Surrogate-model predictions

estimated HSE06 run on zinc-blende InP [F-43m], Ga on P's site next to a vacancy of P (remark: shallow levels aren't counted) finished: charge-state transition level (2+/+) referenced to the VBM = 0.33 eV
ML-predicted HSE06 run on LaAlO3 [R-3c, rhombohedral], Cu_{i} migration, rhombohedral, charge state 0 finished: migration barrier = 1.22 eV
estimated HSE06 run on HfO2 [Pca21], Fe on Hf's site next to Lu on Hf's site (remark: shallow levels aren't counted) finished: charge-state transition level (2+/+) referenced to the VBM = 0.29 eV
estimated HSE06 run on cubic Y2O3, Al-K pair (Al_{Y}–K_{i}) finished: binding energy Eb (energy cost of separating the pair) for neutral defects = 0.97 eV